# Approximate values from a learned model

[ML-r²SCAN, quasi-harmonic to first order] Y8Ge3CTe4 (R-3m, rhombohedral): r²SCAN orientation-averaged coefficient of linear thermal expansion at room temperature = 11 10⁻⁶/K
[ML-r2SCAN] BIT (C2/m, monoclinic), (001)-oriented surface: valence band maximum below the vacuum level = 5.7 eV
[ML-RPBE] Y2Sc2Si5N9 (C2, monoclinic), (31-1)-oriented surface: CO adsorption energy (RPBE) = -1.1 eV
[ML-r²SCAN+rVV10 with HSE06 band edges] P6/mmm TaB2(10-11) on I41/amd HfSiO4(110) (remark: this method failed a lab check): Schottky barrier height for electrons = 2.3 eV